None of the values below was calculated or measured; each is a machine-learned estimate of what the named method would yield. Some random noise has been added.

Note that the estimated DFT-r2SCAN bulk-to-interface segregation energy for one W atom in an interstitial position where Au2Ga (relaxed from COD 1510410) meets Si(001) (remark: an idealized interface) is -1.50 eV.
This section concerns a Bi–O defect pair (Bi(O)–Oᵢ) in theta-aluminium oxide, whose E_bind (energy cost of separating the pair) for neutral defects in estimated DFT-HSE06 is about 2.0 eV.
The complex binding energy (neutral pair from neutral constituents, energy released on pairing) obtained with estimated DFT-HSE06 for the complex formed by Au in an interstitial position and Pd on the In site in ZB InP is 0.74 eV.
Evaluating the binding energy (positive if they attract) (between neutral defects) for N on Ge's site next to Ta on Si's site in zinc-blende SiGe (F-43m, an ordered alloy) with estimated DFT-HSE06 gives 2.58 eV.
In estimated DFT-HSE06, the complex binding energy (neutral defects, positive means attraction) associated with the F–La complex (F(P)–La(In)) in zinc blende InP is about 1.30 eV.
For the segregation energy (best interface site versus semiconductor bulk, negative values favour pile-up) of one vanadium atom in an interstitial position where Ta (bcc) meets Si(110) (remark: an idealized interface), estimated DFT-r2SCAN yields about -2.7 eV.
The estimated DFT-HSE06 data give the binding energy (positive if they attract) (between neutral defects) for interstitial Nb next to interstitial Sc in CuAu-I ordered InGaAs2 (P-4m2, an ordered alloy) as 0.24 eV.
